compound  symmetry  case  method  remark  formation energy (E_F = E_g/2) [eV]
orthorhombic AgBiSCl2  Cmcm, No. 63  B substitutional on Bi, in the growth environment that most promotes this defect  ML-r2SCAN with HSE06 band edges  further charges may be stable  2.07